Machine-learning estimates, not calculations

The As_Si-Sn_C complex in 4H-SiC was studied in ML-predicted HSE06, where its fixed-charge binding energy for As_Si(+1) + Sn_C(+1) → As_Si–Sn_C(+2) equals -0.27 eV.
Within surrogate HSE06, an extra F atom between lattice sites with Pd substituting for C as its nearest neighbour in diamond (remark: shallow levels aren't counted) is found to have a transition level above valence band (-1/-2) of 4.32 eV.